Calculated results with some random noise added

| Compound | Symmetry | System | Theory | Result |
|---|---|---|---|---|
| monoclinic HfO2 | P21/c | Ca on Hf's site next to W on Hf's site | approximate DFT-HSE06 | binding energy of the complex (energy cost of separating the pair) for Ca_Hf′′ + W_Hf^× ⇌ (Ca_Hf-W_Hf)′′ 0.12 eV |
| GaN | - | pair made of a silicon atom occupying a gallium lattice site and a carbon atom occupying a nitrogen lattice site (Si_Ga–C_N) | approximate DFT-HSE06 | binding energy of the complex (energy cost of separating the pair) for EF at the CBM 0.46 eV |
| diamond cubic Si | Fd-3m | Au on Si's site next to interstitial Cr | approximate DFT-HSE06 | binding energy of the complex (energy cost of separating the pair) for Au_Si′ + Cr_i^• ⇌ (Au_Si-Cr_i)^× 1.34 eV |
| monoclinic ZrO2 | - | pair made of a hydrogen interstitial and a scandium atom occupying a zirconium lattice site (H_i–Sc_Zr) | approximate DFT-HSE06 | binding energy of the complex (energy cost of separating the pair) for Sc_Zr′ + H_i′ ⇌ (Sc_Zr-H_i)′′ -0.55 eV |